Machine-learning estimates for possibly hypothetical materials

According to ML-DFT (r2SCAN), Ti₃K₅ON₅ (C2) (remark: without LO-TO splitting) has an ω_max(Γ) of 870 cm-1.

According to ML-r2SCAN+U, CrMnLaSr₃O₈ (Amm2) (remark: without LO-TO splitting) has an ω_max(Γ) of 713 cm-1.

According to ML-DFT (r2SCAN), Cu₉Sm₂As₆O₂₇ (P-1) (remark: without LO-TO splitting) has an ω_max(Γ) of 865 cm-1.

At the ML-r2SCAN+U level, nickel gallium oxide (Ni₂Ga₂O₅) (I2₁2₁2₁) (remark: without LO-TO splitting) shows an ω_max(Γ) of 691 cm-1.